1. FeO6Rh2W [P1, No. 1], at 300 K: ML-r2SCAN+U lattice thermal conductivity in 100 nm grains 4.6 W/(m K)
2. In2PSb [I-42d, No. 122], at 300 K: ML-r2SCAN+rVV10 lattice thermal conductivity in 100 nm grains 4.8 W/(m K)
3. Ba2CoSb4Sr2Ta [P-1, No. 2], at 300 K: ML-DFT (r2SCAN) lattice thermal conductivity in 100 nm grains 0.89 W/(m K)
4. ZnGeAsP [I212121], at 300 K: ML-DFT (r2SCAN) lattice thermal conductivity in 100 nm grains 7.3 W/(m K)
5. Cr2FeO6W [P1, No. 1], at 300 K: ML-r2SCAN+U lattice thermal conductivity in 100 nm grains 4.7 W/(m K)
6. MgO5Sn2 [Cmcm, No. 63], at 300 K: ML-r2SCAN+U lattice thermal conductivity in 100 nm grains 5.8 W/(m K)
7. HfOSe [C2/m, No. 12], at 300 K: ML-r2SCAN+rVV10 lattice thermal conductivity in 100 nm grains 5.2 W/(m K)
8. AsSe2 [C2/m, No. 12], at 300 K: ML-r2SCAN+rVV10 lattice thermal conductivity in 100 nm grains 1.21 W/(m K)